Rough figures, taken from calculations and perturbed at random.

What does approximate r²SCAN+rVV10 with HSE06 band edges give for the p-SBH of P6/mmm NbAu2(10-10) on Cmce LaOS(110) (remark: this method failed a lab check: a barrier's change between two metals on one substrate)? about 1.8 eV.
In the case of a substitutional Te impurity at the As site adjacent to a substitutional O impurity at the As site in ZB gallium monoarsenide (remark: the host may rearrange around O_As–Te_As(0)), the transition level (+2/0) above E_v from approximate HSE06 hybrid DFT is 0.51 eV.
Result for Sn substituting for Al or Ga at the Al0.25Ga0.75N/GaN(0001) interface (2.85 x 10^14 cm^-2), approximate r2SCAN meta-GGA level, interfacial segregation energy relative to bulk GaN: about 0.01 eV.
For reference, the approximate r2SCAN meta-GGA barrier to long-range migration in three dimensions for vacancy-mediated Ge diffusion on the C sublattice in diamond-cubic carbon (Fd-3m, 2- charge state) is 8.2 eV.
The short answer is that the approximate r2SCAN meta-GGA lowest obtained energy ΔE_min at 4.42 Å defect spacing and charge -4, measured from the closest-pair configuration for C on O's site next to Sr on Hf's site in HfO2 (Pca21) is -0.96 eV.
For the band offset shift (GaAs − Ge) of the GaAs/Ge(110) heterojunction with S replacing an interfacial Ge atom (1.46 x 10^14 cm^-2) (remark: another sort of site lies lower), approximate r2SCAN meta-GGA yields 0.39 eV.
In the approximate r²SCAN+rVV10 with HSE06 band edges description of WTeSe on GaS, the CBM of the top layer relative to the bottom layer is about 0.01 eV.
As for Ru migration by the interstitial mechanism in HfO2 (Pca21, polar orthorhombic, charge +2), the migration energy along [0 0 1] with approximate r2SCAN meta-GGA comes out at about 3.5 eV.
This section concerns O migration by the interstitial mechanism in GaN (P63mc, wurtzite, charge 0), whose migration barrier ΔE_m in all three dimensions (upper limit) in approximate r2SCAN meta-GGA is about 1.76 eV.
The approximate r2SCAN meta-GGA barrier to long-range migration in three dimensions for interstitial Ca (Ca_i) diffusion in garnet Y3Al5O12 (Ia-3d, 2+ charge state) is 1.3 eV.
The VBM of the bottom layer relative to the top layer that approximate r²SCAN+rVV10 with HSE06 band edges assigns to a bilayer with MgAl2S4 on top of ZrSe3 (remark: this method failed a lab check: barrier for holes) is 0.12 eV.
